Approximate values from a learned model for materials that may not exist (not calculations)

Within ML-r²SCAN+rVV10, InAgAsS2O7 (P212121) is found to have an average electron effective mass of 4.4 m_e.